Li2MgSnPt2Se4S4 in Immm / ML-r2SCAN meta-GGA / mean electron effective mass 0.42 electron masses
triclinic C6H6F4P2O3 in #1 / ML-r2SCAN+rVV10 / mean electron effective mass 4.2 electron masses
BaLaReN4 in P21/m / ML-r2SCAN meta-GGA / mean electron effective mass 1.28 electron masses
orthorhombic Ca6SrBaSe8 in #65 / ML-r2SCAN+rVV10 / mean electron effective mass 0.44 electron masses
triclinic MoMgF8 in #2 / ML-r2SCAN+rVV10 / mean electron effective mass 16.2 electron masses
triclinic C14H10BrMgS in #2 / ML-r2SCAN+rVV10 / mean electron effective mass 4.0 electron masses
SnMoO5 in C2/m / ML-r2SCAN+rVV10 / mean electron effective mass 1.22 electron masses
trigonal ScHgIO6 in #149 / ML-r2SCAN+rVV10 / mean electron effective mass 0.36 electron masses
rhombohedral Gd4Ba3O9 in #146 / ML-r2SCAN meta-GGA / mean electron effective mass 0.68 electron masses
triclinic Zn8V4Be3O21 in #1 / ML-r2SCAN+rVV10 / mean electron effective mass 6.2 electron masses
monoclinic TiHf2O6 in #9 / ML-r2SCAN meta-GGA / mean electron effective mass 8.1 electron masses
cubic Al3Ba3N5 in #198 / ML-r2SCAN meta-GGA / mean electron effective mass 1.07 electron masses